Sc6PdTe2 in Pnma
functional: ML-r2SCAN
electrical resistivity at 300 K: 176 μΩ-cm